| formula | symmetry | method | speed of sound (transverse waves) [km/s] |
|---|---|---|---|
| Ba2Tl2ZnO2Se2 | Cmce | ML-r2SCAN meta-GGA | 1.63 |
| BiAuS2 | P1 | ML-r²SCAN+rVV10 | 1.21 |